{"formula": "trigonal CaBiNpO6", "sg": "P-31c, No. 163", "xc": "ML-DFT (r2SCAN)", "magnetisation [T]": 0.049}
{"formula": "triclinic LiHgVO4", "sg": "P-1, No. 2", "xc": "ML-r2SCAN+U+rVV10", "magnetisation [T]": 0.002}
{"formula": "cubic Ra2BiMoO6", "sg": "Fm-3m, No. 225", "xc": "ML-r2SCAN+U", "magnetisation [T]": 0.038}
{"formula": "monoclinic Ni2Ir3Pt4", "sg": "C2/m, No. 12", "xc": "ML-DFT (r2SCAN)", "magnetisation [T]": 0.286}